Estimates for ideal, clean interfaces

1. Pm-3m ScAl3(100) on Pm-3m TmTl(110): surrogate r2SCAN+rVV10 work of separation 1.99 J m⁻²
2. film of MoSi$_2$(110) [I4/mmm] on WN(0001) [P$\bar{6}$m2]: surrogate r2SCAN+rVV10 work of separation 5.25 J m⁻²
3. film of TiGa$_3$(001) [I4/mmm] on La$_2$Hf$_2$O$_7$(110) [Fd$\bar{3}$m]: surrogate r2SCAN+rVV10 (remark: this method failed a lab check: work of separation) work of separation 1.28 J m⁻²
4. Pnma FeB(110) on C2/m CuAl(001): surrogate r2SCAN+rVV10 work of separation 3.13 J m⁻²
5. film of LaS(100) [Fm$\bar{3}$m] on Pt$_2$Si$_3$(10$\bar{1}$0) [P6$_3$/mmc]: surrogate r2SCAN+rVV10 work of separation 1.72 J m⁻²
6. film of LaOBr(001) [P4/nmm] on Ba$_2$ZnO$_3$(001) [C2/c]: surrogate r2SCAN+rVV10 work of separation 0.32 J m⁻²
7. La(111)–ScN(001) interface: surrogate r2SCAN+rVV10 (remark: this method failed its lab check) work of separation 1.52 J m⁻²
8. film of Zr$_5$Al$_3$C(10$\bar{1}$0) [P6$_3$/mcm] on Y$_3$Ge$_5$(001) [Fdd2]: surrogate r2SCAN+rVV10 work of separation 2.82 J m⁻²